Machine-learning estimates, not calculations

Calculations on hexagonal Tm(10-10) on a B2 TbMg(111) substrate with ML-estimated r2SCAN+rVV10 yield a work of separation (WoS) of 2.14 J m-2. Calculations on hexagonal ScTe(10-10) on a rhombohedral RbHoS2(0001) substrate with ML-estimated r2SCAN+rVV10 (remark: this method failed a lab check: work of separation) yield a work of separation (WoS) of 0.27 J m-2.